Zr6Ti2Ga2W (P-62m, No. 189) by ML-r²SCAN, quasi-harmonic to first order -> αV/3 at 300 K (r2SCAN) 8.0 ×10⁻⁶ K⁻¹
film of a-Sr0.6Be0.4O on 4H-SiC by ML-r²SCAN with hybrid band edges (remark: a learned potential made the glass; this method failed a lab check) -> conduction band offset (CBO, Sr0.6Be0.4O1 relative to 4H-SiC) 0.00 eV